ML-r2SCAN+rVV10 predicts that trigonal HfS₂(0001) grown on fcc Cu(111) (remark: this method failed a lab check) has a work of separation W_sep of 1.08 J/m². ML-r2SCAN+rVV10 gives a-GeBaOx (Ge:Ba = 71:29) (remark: a learned potential made the glass) a density ρ of 4.63 g/cm^3.